Surrogate-model predictions

I-42d CuInSe2(101) on Fm-3m Na2Te(110)
functional: ML-predicted r2SCAN+rVV10
separation work: 0.55 J m-2

orthorhombic SrCaGe(001) on rhombohedral NaInSe$_2$(01$\bar{1}$2)
functional: ML-predicted r2SCAN+rVV10
separation work: 1.02 J m-2

Fd-3m YIr2(110) on P4mm PbTiO3(100)
functional: ML-predicted r2SCAN+rVV10
remark: this method failed a lab check: work of separation
separation work: 2.18 J m-2

orthorhombic Sr$_2$SnS$_4$(010) on orthorhombic LaInO$_3$(100)
functional: ML-predicted r2SCAN+rVV10
separation work: 0.91 J m-2